According to ML-r²SCAN+rVV10 with HSE06 band edges, the CoAl2O4(110)/ZnGeAs2(110) heterojunction has a valence offset (film less substrate) of -2.31 eV. According to ML-r²SCAN+rVV10 with HSE06 band edges, the CdCN2(11-20)/monoclinic Ga2O3(100) heterojunction has a valence offset (film less substrate) of 1.98 eV. At the ML-r²SCAN+rVV10 with HSE06 band edges level, the NaHoS2(10-14)/MgO(100) heterojunction (remark: 4f levels left out) shows a valence offset (film less substrate) of 1.41 eV. According to ML-r²SCAN+rVV10 with HSE06 band edges, the NaInSe2(11-20)/CuGaS2(110) heterojunction has a valence offset (film less substrate) of -0.81 eV. At the ML-r²SCAN+rVV10 with HSE06 band edges level, the cubic ZnS(100)/GaAs(110) heterojunction, fit 2 shows a valence offset (film less substrate) of -1.37 eV. At the ML-r²SCAN+rVV10 with HSE06 band edges level, the CaO2(001)/t-ZrO2(001) heterojunction shows a valence offset (film less substrate) of 1.47 eV. At the ML-r²SCAN+rVV10 with HSE06 band edges level, the BaSe(100)/AgInTe2(110) heterojunction shows a valence offset (film less substrate) of -0.94 eV. According to ML-r²SCAN+rVV10 with HSE06 band edges, Fm-3m Li2O(111) on Pnnm FeSe2(010) has a valence offset (film less substrate) of -0.34 eV. At the ML-r²SCAN+rVV10 with HSE06 band edges level, Cmc21 Bi2SiO5(110) on C2/m NiPS3(001) shows a valence offset (film less substrate) of 0.76 eV. At the ML-r²SCAN+rVV10 with HSE06 band edges level, Pmc21 AlInN2(010) [wurtzite (10-10)] on Pbcn BiVO4(010) shows a valence offset (film less substrate) of 1.20 eV. At the ML-r²SCAN+rVV10 with HSE06 band edges level, the Ag2SiS3(001)/ZnGa2Te4(100) heterojunction shows a valence offset (film less substrate) of -0.04 eV. According to ML-r²SCAN+rVV10 with HSE06 band edges, the Rb2O(110)/BaSnO3(100) heterojunction has a valence offset (film less substrate) of 1.54 eV.